Estimated by a model fitted to DFT

Crystal & Case & Theory & Remark & Result \\
\hline
ceria (CeO2) & interstitial C paired with C occupying one Ce site at nearest-neighbour distance & ML-estimated HSE06 & shallow levels aren't counted & E(+2/0) − E_VBM 2.63 eV \\
zircon (ZrSiO4) & Ag on Si's site next to Se on O's site & surrogate HSE06 & shallow levels aren't counted & +2/+1 level, VBM-referenced 1.28 eV \\